{"compound": "Li3CuGa2Al2Si8N16", "space_group": "#1", "method": "ML-DD-r²SCANH with spin-orbit coupling", "Eg^dir − Eg (DD-r2SCANH) [eV]": 0.164}
{"compound": "BaMg2Sb2", "space_group": "P-3m1", "method": "ML-DD-r²SCANH with spin-orbit coupling", "Eg^dir − Eg (DD-r2SCANH) [eV]": 0.696}
{"compound": "AsInTeS", "space_group": "#9", "method": "ML-DD-r²SCANH with spin-orbit coupling", "Eg^dir − Eg (DD-r2SCANH) [eV]": 0.196}
{"compound": "LiVTeO6", "space_group": "#2", "method": "ML-DD-r²SCANH with spin-orbit coupling", "Eg^dir − Eg (DD-r2SCANH) [eV]": 0.053}
{"compound": "AuSO3", "space_group": "P-1", "method": "ML-DD-r²SCANH with spin-orbit coupling", "Eg^dir − Eg (DD-r2SCANH) [eV]": 0.205}
{"compound": "CdAl4As4S", "space_group": "#160", "method": "ML-DD-r²SCANH with spin-orbit coupling", "Eg^dir − Eg (DD-r2SCANH) [eV]": 0.181}
{"compound": "HgGeO3", "space_group": "#14", "method": "ML-DD-r²SCANH with spin-orbit coupling", "Eg^dir − Eg (DD-r2SCANH) [eV]": 0.025}
{"compound": "CuIn5Te4S4", "space_group": "#111", "method": "ML-DD-r²SCANH with spin-orbit coupling", "Eg^dir − Eg (DD-r2SCANH) [eV]": 0.004}
{"compound": "Zn3Cd3In2P2S6", "space_group": "R3m", "method": "ML-DD-r²SCANH with spin-orbit coupling", "Eg^dir − Eg (DD-r2SCANH) [eV]": 0.003}
{"compound": "Li3ScGa2Al2Si8N16", "space_group": "#1", "method": "ML-DD-r²SCANH with spin-orbit coupling", "Eg^dir − Eg (DD-r2SCANH) [eV]": 0.223}
{"compound": "MgCd2S3", "space_group": "Cc", "method": "ML-DD-r²SCANH with spin-orbit coupling", "Eg^dir − Eg (DD-r2SCANH) [eV]": 0.000}
{"compound": "CsGaSO3Cl3F", "space_group": "P1", "method": "ML-DD-r²SCANH with spin-orbit coupling", "Eg^dir − Eg (DD-r2SCANH) [eV]": 0.032}
{"compound": "SrTi(BO3)2", "space_group": "#38", "method": "ML-DD-r²SCANH with spin-orbit coupling", "Eg^dir − Eg (DD-r2SCANH) [eV]": 0.096}
{"compound": "SrHgO2", "space_group": "P4/mmm", "method": "ML-DD-r²SCANH with spin-orbit coupling", "Eg^dir − Eg (DD-r2SCANH) [eV]": 0.688}
{"compound": "tripotassium orthovanadate", "space_group": "#186", "method": "ML-DD-r²SCANH", "Eg^dir − Eg (DD-r2SCANH) [eV]": 0.020}
{"compound": "Ba2MgS3", "space_group": "#62", "method": "ML-DD-r²SCANH with spin-orbit coupling", "Eg^dir − Eg (DD-r2SCANH) [eV]": 0.000}
{"compound": "Al5As3Te3", "space_group": "#25", "method": "ML-DD-r²SCANH with spin-orbit coupling", "Eg^dir − Eg (DD-r2SCANH) [eV]": 0.021}
{"compound": "Rb4ZnTe5", "space_group": "#15", "method": "ML-DD-r²SCANH with spin-orbit coupling", "Eg^dir − Eg (DD-r2SCANH) [eV]": 0.049}
{"compound": "ZrTiMoO7", "space_group": "P21/c", "method": "ML-DD-r²SCANH with spin-orbit coupling", "Eg^dir − Eg (DD-r2SCANH) [eV]": 0.028}
{"compound": "magnesium diarsenate", "space_group": "#2", "method": "ML-DD-r²SCANH with spin-orbit coupling", "Eg^dir − Eg (DD-r2SCANH) [eV]": 0.039}
{"compound": "BeTa2SiO8", "space_group": "#119", "method": "ML-DD-r²SCANH with spin-orbit coupling", "Eg^dir − Eg (DD-r2SCANH) [eV]": 0.053}
{"compound": "Ba2UO2(AsO4)2", "space_group": "P-1", "method": "ML-DD-r²SCANH with spin-orbit coupling", "Eg^dir − Eg (DD-r2SCANH) [eV]": 0.013}
{"compound": "K2PdP", "space_group": "Cmcm", "method": "ML-DD-r²SCANH with spin-orbit coupling", "Eg^dir − Eg (DD-r2SCANH) [eV]": 0.155}
{"compound": "Sr2CaAl2N4", "space_group": "#15", "method": "ML-DD-r²SCANH with spin-orbit coupling", "Eg^dir − Eg (DD-r2SCANH) [eV]": 0.036}
{"compound": "InAl2N3", "space_group": "#186", "method": "ML-DD-r²SCANH with spin-orbit coupling", "Eg^dir − Eg (DD-r2SCANH) [eV]": 0.000}
{"compound": "Sr2SeF2", "space_group": "P-3m1", "method": "ML-DD-r²SCANH with spin-orbit coupling", "Eg^dir − Eg (DD-r2SCANH) [eV]": 0.003}
{"compound": "AlTaO4", "space_group": "P21/c", "method": "ML-DD-r²SCANH", "Eg^dir − Eg (DD-r2SCANH) [eV]": 0.004}
{"compound": "MgBeIn4Te2Se2O4", "space_group": "#164", "method": "ML-DD-r²SCANH with spin-orbit coupling", "Eg^dir − Eg (DD-r2SCANH) [eV]": 0.063}
{"compound": "RbAsS2", "space_group": "#15", "method": "ML-DD-r²SCANH with spin-orbit coupling", "Eg^dir − Eg (DD-r2SCANH) [eV]": 0.079}
{"compound": "ordered HgGeSb0.5P1.5", "space_group": "#5", "method": "ML-DD-r²SCANH with spin-orbit coupling", "Eg^dir − Eg (DD-r2SCANH) [eV]": 0.013}
{"compound": "ZnGe(BO3)2", "space_group": "R-3", "method": "ML-DD-r²SCANH with spin-orbit coupling", "Eg^dir − Eg (DD-r2SCANH) [eV]": 0.306}
{"compound": "SrZn2Se3", "space_group": "#9", "method": "ML-DD-r²SCANH with spin-orbit coupling", "Eg^dir − Eg (DD-r2SCANH) [eV]": 0.002}